BiTeAt in P3m1 by ML-DFT (r2SCAN) => predicted aV (lowest direct gap) 1.23 eV
potassium barium aluminum sulfide KBaAlS3 in P-1, #2 by ML-r2SCAN+SOC => coefficient α of the SOC-induced valence-band spin splitting 0.0000 eV Å
K4NbVP2O12 in C2/m, #12, (201) surface plane by ML-DFT (r2SCAN) => average surface stress (fxx + fyy)/2 (positive in tension) 0.32 N/m
LiC (011)/calcium hydride bromide (001) stack by ML-r2SCAN+rVV10 => minimum atom–atom distance between film and substrate 2.93 angstrom
SrAs2O6 in P-31m, #162, at T = 300 K by ML-DFT (r2SCAN) => frequency at which the normalised accumulated lattice thermal conductivity reaches 90% 295 cm^-1
calcium zirconium niobium carbide Ca4ZrNb3C8 in R-3m, #166 by ML-DFT (r2SCAN) => reflectance at the local minimum of the reflection spectrum 30.8 %
niobium nickel arsenide NbNi2As3 in C2/m, #12 by ML-r2SCAN+rVV10 => V/N 15.2 Å3/atom
SeCoF3 in C2/m, #12 by ML-r2SCAN+U => net magnetization 0.009 T
CaMg4Zn6Ge4Rh in C2/m, #12 by ML-DFT (r2SCAN) => D(EF) 0.223 per eV per atom
rhodium selenide Rh3Se2 in Cmcm, #63 by ML-DFT (r2SCAN) => D(EF) 0.553 per eV per atom
chromium gallium fluoride Cr3GaF8 in P63mc, #186 by ML-r2SCAN+U and HSE06 => electronic polarizability volume 13.9 Å³ per formula unit
intermetallic Al4Zr3 in I4/mmm, #139 by ML-r2SCAN+rVV10 => V/N 19.0 Å3/atom